Estimates, from a fitted model

# ML-estimated index of refraction; ML-estimated formation enthalpy per atom [eV/atom]; ML-estimated bulk modulus B [GPa]; ML-estimated ion-clamped dielectric constant
SnIn$_6$Te$_{10}$, 3.14 -0.39 25.1 9.6
Na$_2$Mn$_2$Te$_3$O$_{12}$, 1.87 -1.60 99 3.54
CdHBr, 1.98 -0.50 18.1 4.09
MnCoCrO$_4$, 2.34 -2.03 182 5.1
Na2MgTe2H8O12, 1.65 -1.43 51 2.76
Rb$_{0.99}$Na$_{0.01}$TiPO$_5$, 1.84 -2.86 85 3.38
Li$_2$N$_2$O$_4$, 1.53 -1.00 25.7 2.51
Zr$_3$Ti$_2$(NiSe$_3$)$_5$, 3.62 -0.97 61 15.5
Sr$_2$K$_2$S$_3$O$_{12}$, 1.56 -2.34 42.1 2.50
KBaCdPF$_{10}$, 1.39 -3.17 34.2 1.96
ErScO$_3$, 2.07 -3.94 177 4.15
K$_3$Zr$_4$Na$_2$F$_{23}$, 1.41 -3.74 30.9 2.02
SrY$_2$Ru$_2$SeO$_{11}$, 2.16 -2.28 121 4.71
Cs$_3$Nb$_2$Cl$_9$, 1.86 -1.93 13.5 3.55
Cu$_6$Si$_5$Bi$_4$H$_6$O$_{25}$, 1.93 -1.74 72 3.66
AgCaCl3(H2O)2, 1.67 -1.42 28.1 2.86
LiTa$_{0.85}$Nb$_{0.15}$TeO$_6$, 2.08 -2.15 128 4.28
Cs$_2$Ba$_2$Cr$_3$O$_{12}$, 1.83 -2.33 32.2 3.38
Ba$_3$Ti$_3$Ag$_2$N$_2$O$_{15}$, 2.06 -2.27 79 4.14
RbAsO3, 1.58 -1.78 28.2 2.49
Zn$_{0.7}$Mg$_{0.3}$Se, 2.33 -1.05 59 5.3
K$_7$La$_2$Br$_{13}$, 1.64 -2.13 14.2 2.73
MgTi(PO$_4$)$_2$, 1.77 -2.86 80 3.08
BaSrZrGeO6 (Pm-3m), 2.02 -3.17 166 4.15